Machine-learning estimates, not calculations

silicon, N_i-Zn_Si pair | ML-estimated HSE06 (remark: shallow levels aren't counted) | (0/+1) donor level above the valence band: 0.28 eV